{"formula": "CaZr0.75Sn0.25O3/BaSn0.25Ti0.75O3 on BaHf0.25Ti0.75O3(001)", "xc": "an ML model of a dielectric-dependent hybrid + spin-orbit coupling", "remark": "this method failed a lab check", "valence band offset ΔEv (positive if lower in BaSn₀.₂₅Ti₀.₇₅O₃) [eV]": -0.59}
{"formula": "Ti8Hg7In", "sg": "P4/mmm", "case": "(113) surface", "xc": "ML-BEEF-vdW, on RPBE's structures", "BEEF-vdW adsorption energy of CO [eV]": -2.15}
{"formula": "Al₇Ca₂Cu₂O₁₆V", "sg": "#3", "xc": "ML-r2SCAN", "remark": "without LO-TO splitting", "top zone-centre optical mode [cm⁻¹]": 851}
{"formula": "K2NaMg3As3", "sg": "F-43m", "xc": "ML-r2SCAN", "predicted VBM–CBM gap [eV]": 1.55}
{"formula": "CCoLa₂Ni", "sg": "#123", "case": "neutral La-site vacancy (V_La), lanthanum-rich environment", "xc": "ML-r2SCAN", "defect formation enthalpy ΔHf [eV]": 2.73}
{"formula": "IO2F", "sg": "P212121", "case": "(100) surface, from the bulk band edges", "xc": "ML-HSE06", "ionisation energy [eV]": 8.18}
{"formula": "Al₂LiSrZn₃ (0 0 1)", "sg": "#63", "xc": "ML-r2SCAN", "electron work function [eV]": 3.39}
{"formula": "InP/AlₓGa₁₋ₓSb (x = 0.25) heterostructure on GaSb(001)", "xc": "ML-HSE06 + spin-orbit coupling", "remark": "this method failed a lab check", "valence band offset ΔEv (positive if lower in Al₀.₂₅Ga₀.₇₅Sb) [eV]": -0.72}
{"formula": "Ir₃V₂Zn", "sg": "#123", "xc": "ML-r2SCAN", "bulk modulus [GPa]": 255}
{"formula": "RhZr (1 0 0)", "sg": "#63", "xc": "ML-r2SCAN", "electron work function [eV]": 3.86}
{"formula": "Ag₂PPt₆ (1 0 0)", "sg": "#225", "xc": "ML-r2SCAN", "surface energy per unit area [J/m²]": 1.53}
{"formula": "AgAl₃Ge₂Mg₃", "sg": "#189", "xc": "ML-r2SCAN", "formation energy per atom [eV/atom]": -0.15}
{"formula": "AlₓGa₁₋ₓAs (x = 0.8125)/AlₓGa₁₋ₓP (x = 0.9375) heterostructure on Al₀.₆₈₇₅Ga₀.₃₁₂₅As(001)", "xc": "ML-HSE06 + spin-orbit coupling", "remark": "this method failed a lab check", "conduction band offset ΔEc (positive if lower in Al₀.₈₁₂₅Ga₀.₁₈₇₅As) [eV]": -0.52}
{"formula": "Co₂O₃", "sg": "#60", "case": "Cl-on-O substitution (Cl_O)", "xc": "ML-HSE06", "remark": "further charges may be stable", "ε(0/+) − Ev [eV]": 2.58}
{"formula": "Zn2GeSiP4", "sg": "I-4", "case": "Ga on Ge's site, in the growth that favours it most", "xc": "ML-r2SCAN with HSE06 band edges", "remark": "further charges may be stable", "energy of defect formation with the Fermi level at the gap centre [eV]": -0.06}
{"formula": "Na2CeSe3", "sg": "Immm", "xc": "ML-r2SCANh", "high-frequency dielectric constant": 6.07}
{"formula": "AgMg2AlSe4", "sg": "P-1", "xc": "ML-r2SCAN+rVV10", "remark": "without LO-TO splitting", "top zone-centre optical mode [cm⁻¹]": 388}
{"formula": "Ge7Ir(V2O7)8", "sg": "P1", "xc": "ML-HSE06", "predicted VBM–CBM gap [eV]": 1.92}
{"formula": "MnPdPt2O6", "sg": "R3", "xc": "ML-r2SCAN+U and HSE06", "high-frequency dielectric constant": 10.3}
{"formula": "Ir₂₃Si₂TeV₈", "sg": "#39", "xc": "ML-r2SCAN", "formation energy per atom [eV/atom]": -0.53}
{"formula": "LaP₃Zn₃", "sg": "#40", "xc": "ML-r2SCAN", "effective mass of electrons [mₑ]": 0.41}
{"formula": "Fm-3m BaO(100) on I-42m Cu2WS4(001)", "xc": "ML-r2SCAN+rVV10", "remark": "this method failed a lab check", "ideal work of separation [J/m²]": 0.37}
{"formula": "CuK₆O₈Si₂", "sg": "#2", "xc": "ML-r2SCAN", "bulk modulus [GPa]": 44.3}
{"formula": "Bi₂CaSr₂", "sg": "#36", "xc": "ML-HSE06", "high-frequency dielectric constant": 8.5}
{"formula": "Ba₅KNb₈O₂₆Tl", "sg": "#123", "case": "Ba-site vacancy (V_Ba), at the defect's most favorable μ limit", "xc": "ML-r2SCAN with HSE06 band edges", "remark": "further charges may be stable", "energy of defect formation with the Fermi level at the gap centre [eV]": 1.55}
{"formula": "amorphous zirconium tantalum boron oxide (B/(Zr+Ta+B) = 0.23, Ta/(Zr+Ta+B) = 0.22)", "xc": "ML-r2SCAN with HSE06's shift", "remark": "a learned potential made the glass; this method failed a lab check", "predicted optical gap E_opt from Tauc extrapolation [eV]": 4.96}
{"formula": "AuK₂Na₃O₄", "sg": "#12", "xc": "ML-r2SCAN", "remark": "without LO-TO splitting", "top zone-centre optical mode [cm⁻¹]": 559}
{"formula": "SbZn", "sg": "#61", "xc": "ML-r2SCAN+rVV10", "shear modulus of elasticity [GPa]": 34.9}
{"formula": "NiO(100)/cubic GeTe(100) junction", "xc": "ML-r2SCAN+rVV10 with HSE06 band edges", "valence band offset ΔEv (positive if lower in GeTe) [eV]": -1.39}
{"formula": "BaGa₂Ge₂O₈", "sg": "#14", "case": "Sb-on-Ge substitution (Sb_Ge)", "xc": "ML-r2SCAN with HSE06 band edges", "remark": "further charges may be stable", "ε(-/0) − Ev [eV]": 3.82}
{"formula": "CuAu(101) on top of β-gallia-structured Al₂O₃(100)", "xc": "ML-r2SCAN+rVV10 with HSE06 band edges", "electron Schottky barrier [eV]": 3.12}
{"formula": "PTa₃", "sg": "#86", "xc": "ML-PBEsol", "predicted VBM–CBM gap [eV]": 0.00}